Q: What does ML-HSE06 give for Ga2CaSr2P4 (space group No. 58)?
A: The electronic permittivity is 8.3.

Q: What does ML-r²SCAN give for Sr3SbGaO3 (space group No. 194)?
A: The electronic permittivity is 5.48.

Q: What does ML-r²SCAN give for SnMgBa (space group No. 62)?
A: The electronic permittivity is 20.8.

Q: What does ML-HSE06 give for In6Sc6Sr3O22 (space group No. 43)?
A: The electronic permittivity is 4.00.

Q: What does ML-r²SCAN give for Cs4Te3S3 (space group P1)?
A: The electronic permittivity by r2SCAN is 5.32.

Task: estimate the ML-r²SCAN result for ZrBaSi3O9 (space group No. 156).
Answer: electronic permittivity 2.89

Task: estimate the ML-r²SCAN result for NbTaZnO6 (space group No. 152).
Answer: electronic permittivity by r2SCAN 5.25

Q: What does ML-r²SCAN give for BAsO3 (space group P-3)?
A: The electronic permittivity is 3.10.

Q: What does ML-HSE06 give for Bi3Mn5K5Sb2 (space group No. 5)?
A: The electronic permittivity is 8.7.

Task: estimate the ML-r2SCAN and r2SCAN+rVV10 result for Al2Sr2Se5 (space group No. 61).
Answer: electronic permittivity 5.14

Q: What does ML-r2SCANh give for AlGaBN3 (space group No. 160)?
A: The electronic permittivity is 4.36.

Q: What does ML-r2SCAN and r2SCAN+rVV10 give for Ga2AgLiS4 (space group No. 82)?
A: The electronic permittivity is 5.33.

Task: estimate the ML-HSE06 result for GaGdF6 (space group No. 189).
Answer: electronic permittivity 2.18

Task: estimate the ML-HSE06 result for Ca3BaO3F2 (space group No. 194).
Answer: electronic permittivity 3.00

Q: What does ML-HSE06 give for YNa3F6 (space group No. 139)?
A: The electronic permittivity is 1.87.

Q: What does ML-r²SCAN give for Ca3Hf2O7 (space group P-1)?
A: The electronic permittivity is 3.84.